These calculated values have been blurred a little, so none is exact.

For reference, the approximate r2SCAN meta-GGA conduction band offset (Al0.5Ga0.5As less GaAs) for the Al₀.₅Ga₀.₅As/GaAs(001) heterojunction is 0.3 eV.
We report the approximate HSE06 hybrid DFT conduction band offset (In0.5Al0.5P less In0.5Ga0.5P) for the In₀.₅Al₀.₅P/In₀.₅Ga₀.₅P(001) heterojunction as about 0.27 eV.
The approximate r2SCAN meta-GGA value of the conduction band offset (Si0.5Ge0.5 less Ge) for the interface of Si₀.₅Ge₀.₅ grown on (001) germanium (remark: the alloy is an ordered stand-in) is -0.1 eV.
The approximate r2SCAN meta-GGA data give the conduction band offset (Ge less Si0.25Ge0.75) for the interface of Ge on Si0.25Ge0.75(001) (remark: the alloy is an ordered stand-in) as about 0.1 eV.
